Estimates for ideal, clean interfaces

| formula | method | remark | work of separation W_sep [J/m^2] |
|---|---|---|---|
| Heusler Co2MnSn(111)/cubic Mg2Sn(111) | ML-r²SCAN+rVV10 | this method failed a lab check: work of separation | 2.35 |
| Fm-3m SrO(100) on Pnma GeS(100) | ML-r²SCAN+rVV10 | - | 0.62 |
| P63/mmc Hf(0001) on Pm-3m Ti3AlN(111) | ML-r²SCAN+rVV10 | - | 4.19 |
| L12 Ni3Si(110)/tetragonal InGaP2(112) [zincblende (110)] | ML-r²SCAN+rVV10 | this method failed a lab check: work of separation | 2.94 |
| L10 MnPt(110)/tetragonal NbAs(001) | ML-r²SCAN+rVV10 | - | 3.97 |
| Be(0001)/Li2SiO3(100) interface | ML-r²SCAN+rVV10 | this method failed a lab check: a work of adhesion's change between two substrates | 0.46 |
| Pnma CoB(210) on Cmcm BaZnOS(010) | ML-r²SCAN+rVV10 | this method failed a lab check: work of separation | 0.93 |
| Al(001) on MgWO4(−111) (wolframite structure) | ML-r²SCAN+rVV10 | this method failed a lab check: a work of adhesion's change between two substrates | 1.26 |
| Cd(0001)/Y2Si2O7(110) interface | ML-r²SCAN+rVV10 | this method failed a lab check: a work of adhesion's change between two substrates | 0.56 |
| rhombohedral B6As(01-12)/trigonal HfS2(0001) | ML-r²SCAN+rVV10 | - | 0.98 |
| P63/mmc Ru(10-10) on Pnma SrZnO2(001) | ML-r²SCAN+rVV10 | this method failed a lab check: work of separation | 2.03 |
| α-V3S(101)/tetragonal Li2CN2(101) | ML-r²SCAN+rVV10 | this method failed a lab check: work of separation | 0.98 |
| tetragonal MnPd(110)/L12 HfIr3(111) | ML-r²SCAN+rVV10 | - | 4.13 |
| cubic Co2MnGa(110)/perovskite PrScO3(100) | ML-r²SCAN+rVV10 | this method failed a lab check: work of separation | 2.04 |
| tetragonal AlInAs2(100) [zincblende (110)]/cubic Bi2Sn2O7(110) | ML-r²SCAN+rVV10 | - | 1.04 |
| rutile IrO2(100)/hexagonal Na3P(10-10) | ML-r²SCAN+rVV10 | this method failed a lab check: work of separation | 2.03 |